formula & space group & theory & universal anisotropy factor A$_{U}$ \\
\hline
monoclinic Ge$_{2}$BiTe$_{4}$ & C2/m & ML-r2SCAN+rVV10 & 1.68 \\
orthorhombic Ra$_{4}$Nd$_{7}$DySb$_{6}$O$_{4}$ & Cmcm & ML-r2SCAN+rVV10 & 0.43 \\
monoclinic AgZnV$_{2}$ & C2/m & ML-DFT-r2SCAN & 2.9 \\
orthorhombic ScMnNb$_{8}$InSi & Pmm2 & ML-DFT-r2SCAN & 0.35 \\
rhombohedral KYbO$_{2}$ & R-3m & ML-DFT-r2SCAN & 0.59 \\
monoclinic VH$_{2}$P$_{3}$O$_{10}$ & P2$_{1}$/c & ML-r2SCAN+U & 1.43 \\
triclinic C$_{5}$H$_{16}$N$_{2}$O$_{11}$S$_{2}$Am & P-1 & ML-r2SCAN+rVV10 & 1.56 \\
hexagonal YPt$_{4}$Ga$_{6}$ & P-6m2 & ML-DFT-r2SCAN & 0.264 \\
tetragonal Ti$_{4}$Cr$_{4}$Si$_{7}$ & I4/mmm & ML-DFT-r2SCAN & 0.051 \\
rhombohedral yttrium oxyfluoride & R-3m & ML-DFT-r2SCAN & 0.42 \\
monoclinic cerium(IV) germanate & P2$_{1}$/c & ML-DFT-r2SCAN & 0.80 \\
orthorhombic Ga$_{3}$Pt$_{5}$ & Cmmm & ML-DFT-r2SCAN & 0.48 \\
C11H10ClN3O & P-1 & ML-r2SCAN+rVV10 & 5.3 \\
monoclinic Zr$_{4}$Cu$_{5}$Pd$_{5}$Rh & Cm & ML-DFT-r2SCAN & 0.68 \\
orthorhombic Sr$_{2}$PtAg$_{2}$ & Cmcm & ML-DFT-r2SCAN & 0.43 \\
triclinic SrScIn$_{18}$Sn$_{7}$Au$_{9}$ & P1 & ML-DFT-r2SCAN & 0.90 \\